Estimated by a model fitted to DFT

surrogate r²SCAN+rVV10 run on Pm-3m TbZn(110) on I-42d CuAlTe2(110) (remark: this method failed a lab check: work of separation) finished: ideal work of separation = 1.5 J/m2
surrogate r²SCAN+rVV10 run on LuMg (100)/Nb21S8 (110) junction finished: ideal work of separation = 3.2 J/m2
surrogate r²SCAN+rVV10 run on P63/mmc Tc(0001) on Pm-3m YPt3(111) finished: ideal work of separation = 4 J/m2
surrogate r²SCAN+rVV10 run on interface between Al3Sc (111) and zinc blende-type BN (110) (remark: this method failed its lab check) finished: ideal work of separation = 1.5 J/m2
surrogate r²SCAN+rVV10 run on interface between NiAl (110) and Al-terminated LiAlO2 (101) (remark: this method failed a lab check: a work of adhesion's change between two substrates) finished: ideal work of separation = 1.8 J/m2
surrogate r²SCAN+rVV10 run on InGaO3 (10-10)/KErS2 (0001) junction finished: ideal work of separation = 0.5 J/m2
surrogate r²SCAN+rVV10 run on FeSn (0001)/Cu (100) junction finished: ideal work of separation = 3.1 J/m2
surrogate r²SCAN+rVV10 run on I4/mmm KAgO(101) on Pnnm FeSe2(010) finished: ideal work of separation = 0.4 J/m2
surrogate r²SCAN+rVV10 run on TaP (101)/Au (110) junction finished: ideal work of separation = 2.7 J/m2
surrogate r²SCAN+rVV10 run on P63/mmc Os(10-11) on Fm-3m Ir(111) finished: ideal work of separation = 6.2 J/m2
surrogate r²SCAN+rVV10 run on Nb5Ge3 (101)/BaMoO3 (111) junction finished: ideal work of separation = 3.4 J/m2
surrogate r²SCAN+rVV10 run on LuIr2 (110)/Cs2TeCl6 (110) junction (remark: this method failed a lab check: work of separation) finished: ideal work of separation = 1.6 J/m2
surrogate r²SCAN+rVV10 run on P-3m1 ThCu2P2(0001) on R-3m RbDyO2(10-14) finished: ideal work of separation = 0.9 J/m2
surrogate r²SCAN+rVV10 run on V3Sb (111)/MgCl2 (0001) junction (remark: this method failed a lab check: work of separation) finished: ideal work of separation = 0.4 J/m2
surrogate r²SCAN+rVV10 run on Fm-3m Yb(100) on I4/mcm CoSn2(110) finished: ideal work of separation = 2.1 J/m2
surrogate r²SCAN+rVV10 run on LuMg (100)/InP (100) junction (remark: this method failed a lab check: work of separation) finished: ideal work of separation = 3.4 J/m2
surrogate r²SCAN+rVV10 run on interface between Cu3Au (111) and ZrSi2 (001) (remark: this method has passed no lab check, and failed one on pairs that react) finished: ideal work of separation = 2.7 J/m2
surrogate r²SCAN+rVV10 run on TiSi2 (021) [Cmcm]/RuAl (110) junction finished: ideal work of separation = 4 J/m2
surrogate r²SCAN+rVV10 run on P21212 Pd7Se4(010) on Pnma NiGe(011) finished: ideal work of separation = 2.4 J/m2
surrogate r²SCAN+rVV10 run on MoB2 (01-12)/NdPt2 (110) junction finished: ideal work of separation = 3.1 J/m2
surrogate r²SCAN+rVV10 run on P63/mmc PtSn(10-10) on Pmmn Cu3Sn(001) finished: ideal work of separation = 2.3 J/m2
surrogate r²SCAN+rVV10 run on PdHg (101)/Pd (110) junction finished: ideal work of separation = 2.7 J/m2
surrogate r²SCAN+rVV10 run on Fm-3m Rb2O(111) on Pm-3m BaZrO3(110) finished: ideal work of separation = 0.3 J/m2
surrogate r²SCAN+rVV10 run on Pt (100)/MnPt (110) junction finished: ideal work of separation = 4.5 J/m2